Properties predicted by machine learning for materials that may not exist

Compound & Space group & Functional & Predicted band gap [eV] \\
\hline
chromium nickel silicide CrNi14Si & P4/mmm & ML-r2SCAN & 0.00 \\
intermetallic Y5ZrIr6 & I4/m & ML-r2SCAN & 0.00 \\
lithium yttrium hydride LiYH4 & P2/c & ML-r2SCAN & 2.30 \\
Sn2(SeH)3Cl & P21/c & ML-r2SCAN+U & 1.91 \\